Formula, Symmetry, Case, Theory, E_f [eV]
CaZn3Se4, I-42m, "neutral Zn vacancy, Zn-rich", ML-r²SCAN, 3.55
triclinic BaSnO₃ (barium stannate), P-1, "neutral vacancy on the oxygen sublattice, O-rich", ML-r²SCAN, 3.24